Estimates for ideal, clean interfaces

Calculations on P6/mmm VB2(10-11) on P6/mmm NbB2(11-20) with ML-r²SCAN+rVV10 yield a work of separation of 3.55 J/m².
With ML-r²SCAN+rVV10, we obtain for Ba3SiO5 (112) on cubic GeTe (110) a work of separation of 0.44 J/m².
With ML-r²SCAN+rVV10, we obtain for P6/mmm ZrB2(11-20) on Pm-3m HoHg(100) a work of separation of 3.41 J/m².
Calculations on Ta2Si (101) on LiC (101) with ML-r²SCAN+rVV10 (remark: this method failed a lab check: work of separation) yield a work of separation of 1.75 J/m².
Calculations on Bi (0001) on a wolframite-type InTaO4 (010) substrate with ML-r²SCAN+rVV10 (remark: this method failed a lab check: a work of adhesion's change between two substrates) yield a work of separation of 0.49 J/m².
Calculations on Ca (111) on CdTe (100) with ML-r²SCAN+rVV10 (remark: this method failed a lab check: work of separation) yield a work of separation of 1.45 J/m².
Calculations on Zr5Te4 (100) on HoTl (110) with ML-r²SCAN+rVV10 yield a work of separation of 1.22 J/m².
With ML-r²SCAN+rVV10, we obtain for B6P (10-11) on Rh2S3 (010) a work of separation of 3.02 J/m².
With ML-r²SCAN+rVV10, we obtain for PtIn2 (110) on YbSi2 (10-11) a work of separation of 1.68 J/m².
With ML-r²SCAN+rVV10, we obtain for ScAs (100) on Ag2ZnSnS4 (001) (remark: this method failed a lab check: work of separation) a work of separation of 1.05 J/m².
With ML-r²SCAN+rVV10, we obtain for CoAl (110) on MgTe2 (110) (remark: this method failed a lab check: work of separation) a work of separation of 1.67 J/m².
With ML-r²SCAN+rVV10, we obtain for Mo (110) on a rock salt-type KCl (110) substrate (remark: this method failed a lab check: a work of adhesion's change between two substrates) a work of separation of 0.6 J/m².